Surrogate-model predictions (not first-principles results).

With ML-r2SCAN, quasi-harmonic to first order, we obtain for Ho2CrGe4 (space group P21/m) a mean linear thermal expansion coefficient at 300 K from r2SCAN of 13.5 ×10⁻⁶ K⁻¹.
Calculations on Fm-3m Ir(111) on F-43m CuI(110) with ML-r2SCAN+rVV10 (remark: this method failed a lab check) yield an interfacial work of separation of 1.42 J m-2.
Calculations on LuLiP2S6 in bilayer form with ML-r2SCAN+rVV10 (remark: this method failed a lab check) yield a work of adhesion of 0.224 J m-2.
With ML-r2SCAN+U, we obtain for Co6O5Ba7 (space group P1) an effective hole mass of 5.8 m_e.
Calculations on Mg0.59Al0.2Ta0.14Si0.07Ox glass with ML-r²SCAN (remark: a learned potential made the glass) yield a predicted energy gap including band tails of 3.98 eV.
With ML-HSE06 on a learned potential's paths, we obtain for vacancy-mediated Ba self-diffusion in Ba5Sr2Be3O11 (space group P2) (ion charge: 2, path: the easiest) an Em of 1.26 eV.
With ML-r²SCAN, we obtain for Sr2Au4Sn3Ga (space group P-4m2) a predicted band gap Eg of 0.00 eV.
With ML-r²SCAN, we obtain for Hf3Ta2SbGaSi (space group P21/m) a bulk modulus B of 161 GPa.
Calculations on the (010) surface of Ba2N2At (space group C2/c) with ML-r²SCAN yield an E_vac − EF of 2.14 eV.
With ML-r2SCAN+U, we obtain for the Vac_Ra^0 defect in RaCd2V2O8 (space group I41/acd) (Ra-rich) an E_form of 10.62 eV.
Calculations on the V_Mn^0 defect in Gd2Mn2O7 (space group Pnma) (Mn-rich) with ML-r²SCAN yield an E_form of 9.70 eV.
Calculations on TiAl(101) on Ta2O5(100) (B-type pentoxide structure) with ML-r2SCAN+rVV10 with HSE06 band edges yield a Schottky barrier to the conduction band of 0.71 eV.